ML-r2SCAN+rVV10 gives a neutral Te vacancy in Be5In2Te8 (space group I-4m2) (Te-rich) a formation energy of 2.00 eV.
ML-r2SCAN gives a neutral Ag vacancy in SrNiAgCa2 (space group P4/nmm) (Ag-rich) a formation energy of 0.59 eV.
ML-r2SCAN+rVV10 with HSE06 band edges predicts that monolayer MoSe2 on Ni(100) (remark: this method failed a lab check) has an electron barrier of 0.83 eV.
ML-RPBE gives the (112̄4) facet of CsMgBi (space group P6₃/mmc, #194) an ionization potential of 3.23 eV.
ML-r2SCAN+rVV10 with HSE06 band edges predicts that fcc Al(100) on cubic SrTiO₃(110) (remark: this method failed a lab check) has an electron barrier of 0.08 eV.
ML-r2SCAN gives ScRh3 on CdTe(001) an interface energy of 0.26 J/m².
ML-r2SCAN+rVV10 with HSE06 band edges gives R-3m Ca2AsI(0001) on I-42d CuBSe2(103) a valence offset (film less substrate) of 0.09 eV.
ML-r2SCAN with HSE06 band edges gives the α-FeSi₂/ZnO(0001) metal-semiconductor junction (remark: this method failed a lab check) an electron barrier of -0.61 eV.